Surrogate-model predictions

surrogate r2SCAN+rVV10 predicts that a TiGe2 (010) [Fddd]/TiS3 (001) [P2_1/m] junction (remark: this method failed a lab check: work of separation) has a separation work of 0.73 J/m2.